Estimated by a model fitted to DFT

- I4/mmm Mn2Au(110) on R3m Sb2TeSe2(0001): ML-r2SCAN+rVV10 (remark: this method failed a lab check: work of separation) ideal work of separation 0.89 J m-2
- P6/mmm SrPd5(11-21) on Im-3m Mo(111): ML-r2SCAN+rVV10 ideal work of separation 3.65 J m-2
- yttrium niobate (22-1) on a copper cadmium germanium sulfide (010) substrate: ML-r2SCAN+rVV10 ideal work of separation 0.66 J m-2
- P63/mmc Ti3SiC2(10-12) on Fm-3m Al(100): ML-r2SCAN+rVV10 ideal work of separation 2.78 J m-2